Surrogate-model predictions

Calculations on an InTe(100)/SiC2N4(100) stack with ML-estimated r²SCAN+rVV10 (remark: this method failed a lab check: work of separation) yield a work of separation of 0.6 J/m².
With ML-estimated r²SCAN+rVV10, we obtain for a LaPd3(100)/YB6(111) stack a work of separation of 2.6 J/m².
Calculations on Pm-3n Nb3Au(100) on Pm-3m TbMg(100) with ML-estimated r²SCAN+rVV10 yield a work of separation of 3.4 J/m².
With ML-estimated r²SCAN+rVV10, we obtain for Re(0001) on LaAlO3(10−14) (rhombohedral perovskite structure) (remark: this method failed a lab check: a work of adhesion's change between two substrates) a work of separation of 1.5 J/m².
With ML-estimated r²SCAN+rVV10, we obtain for a Cu2GeTe3(010)/K2Se3(100) stack (remark: this method failed a lab check: work of separation) a work of separation of 0.6 J/m².
Calculations on Al(001) on BaF2(111) (fluorite structure) with ML-estimated r²SCAN+rVV10 (remark: this method failed a lab check: a work of adhesion's change between two substrates) yield a work of separation of 0.5 J/m².
With ML-estimated r²SCAN+rVV10, we obtain for a WC(11-20)/NdRhO3(001) stack (remark: this method failed a lab check: work of separation) a work of separation of 3.4 J/m².
With ML-estimated r²SCAN+rVV10, we obtain for a SiTe2(01-11)/LaOS(110) stack (remark: this method failed a lab check: work of separation) a work of separation of 0.5 J/m².
Calculations on Cu3Au(111)/W-ended WC(0001) (tungsten carbide type) with ML-estimated r²SCAN+rVV10 (remark: this method has passed no lab check, and failed one on pairs that react) yield a work of separation of 4 J/m².
Calculations on a FeCo(110)/Ga2Se3(010) stack with ML-estimated r²SCAN+rVV10 (remark: this method failed a lab check: work of separation) yield a work of separation of 1.6 J/m².
Calculations on a PrPt2(111)/Ta2C(0001) stack with ML-estimated r²SCAN+rVV10 yield a work of separation of 3.9 J/m².
Calculations on Pa-3 PdAs2(110) on R-3m KBiS2(10-14) with ML-estimated r²SCAN+rVV10 (remark: this method failed a lab check: work of separation) yield a work of separation of 0.6 J/m².
With ML-estimated r²SCAN+rVV10, we obtain for Ta(110)/WO3(010) (monoclinic tungsten trioxide type) (remark: this method failed a lab check: a work of adhesion's change between two substrates) a work of separation of 2.9 J/m².
Calculations on a MgF2(100)/ZnGeP2(110) stack with ML-estimated r²SCAN+rVV10 yield a work of separation of 0.3 J/m².
Calculations on a Rh2P(111)/CaMg2Sb2(0001) stack with ML-estimated r²SCAN+rVV10 (remark: this method failed a lab check: work of separation) yield a work of separation of 1.6 J/m².
With ML-estimated r²SCAN+rVV10, we obtain for Im-3m Ir3Ge7(110) on R3m RbIO3(11-20) (remark: this method failed a lab check: work of separation) a work of separation of 0.9 J/m².
With ML-estimated r²SCAN+rVV10, we obtain for a TiS3(10-1)/CeO2(111) stack a work of separation of 0.6 J/m².
Calculations on a Ru2Si(010)/c-BN(110) stack with ML-estimated r²SCAN+rVV10 (remark: this method failed a lab check: work of separation) yield a work of separation of 2.1 J/m².
Calculations on a Cu3Al(001)/MgSiN2(120) stack with ML-estimated r²SCAN+rVV10 (remark: this method failed a lab check: work of separation) yield a work of separation of 2.4 J/m².
With ML-estimated r²SCAN+rVV10, we obtain for a Nb(100)/Th(100) stack a work of separation of 2.8 J/m².
With ML-estimated r²SCAN+rVV10, we obtain for a fcc Co(111)/Al(100) stack a work of separation of 3.8 J/m².
Calculations on a VNi3(101)/Ag3AsSe3(11-20) stack with ML-estimated r²SCAN+rVV10 (remark: this method failed a lab check: work of separation) yield a work of separation of 2.7 J/m².
With ML-estimated r²SCAN+rVV10, we obtain for a Zr2Ni(101)/KCuO2(110) stack (remark: this method failed a lab check: work of separation) a work of separation of 4.9 J/m².
Calculations on AgMg(110)/RuB2(110) (ruthenium diboride type) with ML-estimated r²SCAN+rVV10 (remark: this method has passed no lab check, and failed one on pairs that react) yield a work of separation of 2.7 J/m².